| Formula | Space group | System | Method | Lattice thermal conductivity κ_pure of isotopically pure material [W m-1 K-1] |
|---|---|---|---|---|
| Ra2SrO3 | Imma, #74 | absolute temperature 300 K | ML-r2SCAN | 1.77 |